# Predictions of a model fitted to DFT for possibly hypothetical materials (not simulated directly)

When non-crystalline Bi2O3–SiO2 (55 mol% Bi2O3, 45 mol% SiO2) is calculated with ML-r²SCAN with HSE06's shift (remark: a learned potential made the glass; this method failed a lab check), the estimated Tauc gap is 3.6 eV.
We ran ML-r²SCAN with HSE06's shift on non-crystalline ZrO2–P2O5–B2O3 (87.6 mol% ZrO2, 9 mol% P2O5, 3.4 mol% B2O3) (remark: a learned potential made the glass; this method failed a lab check) and found that its estimated Tauc gap is 5.2 eV.